These notes report only estimates from a machine-learned model of what the named methods would give, not calculations or measurements. Some random noise has been added.

Evaluating the neutral binding energy (referenced to the two isolated neutral defects, positive if pairing is favoured) for substitutional P on the Si site and S substituting for Si in adjacent positions in the SiGe (F-43m) lattice with ML-predicted HSE06 gives 0.9 eV.
Within ML-predicted HSE06, the neutral-pair binding energy for the Co interstitial in the first coordination shell of the Al interstitial in Si comes to 1.6 eV.
Note on the complex formed when interstitial Ru joins the dopant-decorated vacancy GaV in Ge (Fd-3m): interstitial trapping energy (energy before capture minus energy after, neutral charge states throughout) with ML-predicted HSE06 is 3.7 eV.
Going by ML-predicted HSE06, the neutral complex binding energy for C at an interstitial site and the Na-on-Ge substitution side by side in SiGe (F-43m) should be about 3.27 eV.
Note that the ML-predicted HSE06 sequential binding energy (energy with which the preformed neutral cluster holds one further neutral interstitial) for Ge containing an interstitial O atom attached to the Sb2V complex is 1.88 eV.
Turning to Si (Fd-3m) containing vanadium at an interstitial site and an extra Hf atom between lattice sites as nearest neighbours, the ML-predicted HSE06 pair binding strength (energy by which the neutral pair lies below its separate neutral constituents) amounts to 1.2 eV.
The incremental binding energy (separate cluster and interstitial minus the combined complex, all neutral) that ML-predicted HSE06 assigns to a single Cu interstitial trapped by a monovacancy with four In substituted in its first shell in silicon is 1.6 eV.
With ML-predicted HSE06, the overall binding energy for a vacancy with one Bi and two Te on neighbouring lattice sites in silicon (remark: all defects neutral) is about 7.68 eV.
Note that the ML-predicted HSE06 interstitial-to-cluster binding energy for the complex formed when interstitial Au joins a cluster of one Sb substituted next to a vacancy in Si (Fd-3m) (remark: all defects neutral) is 4.85 eV.
Evaluating the defect binding energy (pair and separate parts all uncharged, positive means bound) for germanium containing a substitutional vanadium atom and a single N interstitial as nearest neighbours with ML-predicted HSE06 gives about 2.62 eV.
ML-predicted HSE06 defect-pair binding energy (all species neutral, positive for attraction) for the nearest-neighbour pair of Sr occupying one Si site and Cd occupying one Ge site in SiGe (F-43m): 1.92 eV.
Note on a single Nb interstitial held at the SnV complex in germanium: attachment energy (one extra neutral interstitial joining a neutral cluster, positive if bound) with ML-predicted HSE06 is 2.6 eV.
Checked the ML-predicted HSE06 binding energy of the added interstitial for a dopant-vacancy complex of composition In3V in Ge (Fd-3m) with an extra Hf atom between lattice sites attached (remark: all defects neutral) and got 1.94 eV.
